Machine-learning estimates, not calculations

Within ML-r2SCAN+rVV10, NaTmS2(10-14) [R-3m]/CuGaS2(110) [I-42d] is found to have a work of separation W_sep of 0.69 J m-2.